ML-r2SCAN+rVV10 with HSE06 band edges predicts that RuSi(100) covered by RbSmO2(10-14) (remark: 4f levels left out) has a valence-band offset (RbSmO2 minus RuSi) of -2.78 eV.